{"formula": "Pm-3m LaCd(111) on I4/mmm Li2CN2(101)", "xc": "ML-r2SCAN+rVV10 with HSE06 band edges", "remark": "this method failed a lab check", "electron Schottky barrier [eV]": 1.34}
{"formula": "IrO2 (110) on top of SnTe (100)", "xc": "ML-r2SCAN+rVV10 with HSE06 band edges", "remark": "this method failed a lab check", "electron Schottky barrier [eV]": 0.43}
{"formula": "ScB2 (11-20) on top of Bi4Te3 (10-11), fit 2", "xc": "ML-r2SCAN+rVV10 with HSE06 band edges", "remark": "this method failed a lab check", "electron Schottky barrier [eV]": 0.01}
{"formula": "Nb3Pt (110) on top of KLaTe2 (01-12), fit 2", "xc": "ML-r2SCAN+rVV10 with HSE06 band edges", "remark": "this method failed a lab check", "electron Schottky barrier [eV]": 0.51}
{"formula": "Fm-3m Au(111) on P42/mnm SnO2(101)", "xc": "ML-r2SCAN+rVV10 with HSE06 band edges", "remark": "this method failed a lab check", "electron Schottky barrier [eV]": 0.18}
{"formula": "VNi3 (101) on top of PbClF (001)", "xc": "ML-r2SCAN+rVV10 with HSE06 band edges", "remark": "this method failed a lab check", "electron Schottky barrier [eV]": 0.79}
{"formula": "MoP2 (111) on top of InSb (100)", "xc": "ML-r2SCAN+rVV10 with HSE06 band edges", "remark": "this method failed a lab check", "electron Schottky barrier [eV]": -0.05}
{"formula": "Sr (0001) on top of BaSnO3 (100)", "xc": "ML-r2SCAN+rVV10 with HSE06 band edges", "remark": "this method failed a lab check", "electron Schottky barrier [eV]": -0.93}
{"formula": "HfTe3 (001) on top of KNdS2 (0001)", "xc": "ML-r2SCAN+rVV10 with HSE06 band edges", "remark": "this method failed a lab check; 4f levels left out", "electron Schottky barrier [eV]": 2.87}
{"formula": "ZrSi2 (010) on top of PtP2 (110)", "xc": "ML-r2SCAN+rVV10 with HSE06 band edges", "remark": "this method failed a lab check", "electron Schottky barrier [eV]": 1.08}
{"formula": "Bi (01-12) on top of rhombohedral LaAlO3 (11-20)", "xc": "ML-r2SCAN+rVV10 with HSE06 band edges", "remark": "this method failed a lab check", "electron Schottky barrier [eV]": 1.75}
{"formula": "Fm-3m TiC(100) on I-42m Ag2ZnSnS4(001)", "xc": "ML-r2SCAN+rVV10 with HSE06 band edges", "remark": "this method failed a lab check", "electron Schottky barrier [eV]": 0.59}
{"formula": "NbAs2 (001) on top of cubic SrZrO3 (110), fit 2", "xc": "ML-r2SCAN+rVV10 with HSE06 band edges", "remark": "this method failed a lab check", "electron Schottky barrier [eV]": 0.81}
{"formula": "LiPb (10-11) on top of LiH (100)", "xc": "ML-r2SCAN+rVV10 with HSE06 band edges", "remark": "this method failed a lab check", "electron Schottky barrier [eV]": 1.40}
{"formula": "P213 CoSi(111) on R-3m BaNiF6(11-20)", "xc": "ML-r2SCAN+rVV10 with HSE06 band edges", "remark": "this method failed a lab check", "electron Schottky barrier [eV]": 0.54}
{"formula": "P6/mmm YSi2(10-10) on P212121 BaSiO3(001)", "xc": "ML-r2SCAN+rVV10 with HSE06 band edges", "remark": "this method failed a lab check", "electron Schottky barrier [eV]": 1.91}
{"formula": "Fm-3m HoAs(100) on P-43m Cu3VSe4(100), fit 2", "xc": "ML-r2SCAN+rVV10 with HSE06 band edges", "remark": "this method failed a lab check; 4f levels left out", "electron Schottky barrier [eV]": 0.52}
{"formula": "I4/mmm WSi2(001) on Fm-3m GeTe(110), fit 4", "xc": "ML-r2SCAN+rVV10 with HSE06 band edges", "remark": "this method failed a lab check", "electron Schottky barrier [eV]": 0.37}
{"formula": "Ag (100) on top of Bi12GeO20 (100)", "xc": "ML-r2SCAN+rVV10 with HSE06 band edges", "remark": "this method failed a lab check", "electron Schottky barrier [eV]": 0.79}
{"formula": "TaS2 (0001) on top of ScAlO3 (100), fit 3", "xc": "ML-r2SCAN+rVV10 with HSE06 band edges", "remark": "this method failed a lab check", "electron Schottky barrier [eV]": 4.61}
{"formula": "Cmcm CaAg(010) on P63mc GaN(0001)A, fit 2", "xc": "ML-r2SCAN+rVV10 with HSE06 band edges", "remark": "this method failed a lab check", "electron Schottky barrier [eV]": 1.11}
{"formula": "Al (100) on top of SrTiO3 (110)", "xc": "ML-r2SCAN+rVV10 with HSE06 band edges", "remark": "this method failed a lab check", "electron Schottky barrier [eV]": 0.08}
{"formula": "P213 PtAl(100) on P2/c InNbO4(11-1)", "xc": "ML-r2SCAN+rVV10 with HSE06 band edges", "remark": "this method failed a lab check", "electron Schottky barrier [eV]": 1.16}
{"formula": "Ni3P (110) on top of InP (110)", "xc": "ML-r2SCAN+rVV10 with HSE06 band edges", "remark": "this method failed a lab check", "electron Schottky barrier [eV]": 0.39}